Machine-learning estimates, not calculations

## P4/nmm InBi(001) grown on P-3m1 PdTe2(0001)
ML-r2SCAN+rVV10 results
work of separation: 0.47 J m⁻²

## I4/mmm SrGa4(112) grown on Pm-3m YMg(100)
ML-r2SCAN+rVV10 results
work of separation: 2.13 J m⁻²

## P63/mmc Hf(10-11) grown on Pm-3m HfRu(100)
ML-r2SCAN+rVV10 results
work of separation: 5.71 J m⁻²

## P-62m Pt2Ge(10-10) grown on Fm-3m Co(111)
ML-r2SCAN+rVV10 results
work of separation: 3.64 J m⁻²

## Fm-3m Cs2TeCl6(111) on Cmcm CaPtO3(010)
ML-r2SCAN+rVV10 results
work of separation: 1.12 J m⁻²

## Pm-3n V3Sn(110) grown on Im-3m W(110)
ML-r2SCAN+rVV10 results
work of separation: 6.19 J m⁻²

## P42/mnm RuO2(101) grown on Pnma SnSe(100)
ML-r2SCAN+rVV10 results
remark: this method failed a lab check: work of separation
work of separation: 0.9 J m⁻²

## Pnma GdAlO3(110) grown on P6322 BaAl2O4(0001)
ML-r2SCAN+rVV10 results
work of separation: 2.53 J m⁻²

## Pm-3m ZrIr3(111) on P-3m1 Ta2C(0001)
ML-r2SCAN+rVV10 results
work of separation: 5.91 J m⁻²

## Pm-3m Ti3AlN(100) grown on Pm-3m FeCo(110)
ML-r2SCAN+rVV10 results
work of separation: 3.98 J m⁻²

## Pt(001) on YB6(111) (calcium hexaboride structure)
ML-r2SCAN+rVV10 results
remark: this method has passed no lab check, and failed one on pairs that react
work of separation: 3.63 J m⁻²

## P4132 Nb3Al2C(100) on Pm-3m ZrRu(100)
ML-r2SCAN+rVV10 results
work of separation: 5.25 J m⁻²